NbAlGeSi3(001) surface (space group #99) by ML-r²SCAN => surface energy 1.26 J/m²